At the ML-DFT-HSE06 level, Ba5CuP3O9F10 (space group P-1) shows a predicted minimum direct band gap of 3.23 eV.
At the ML-r²SCAN+rVV10 level, a Pb(111)/fluorite-type ThO2(111) stack (remark: this method failed a lab check) shows a wetting angle of 90 deg.